Surrogate-model predictions

| Formula | System | Functional | Binding energy (positive if they attract) (Sn_Ge(0) + v_Si(0) → Sn_Ge–v_Si(0)) [eV] |
|---|---|---|---|
| SiGe, ordered as zinc blende (the real alloy is random) | Sn on Ge's site next to a vacancy of Si | surrogate HSE06 | 0.78 |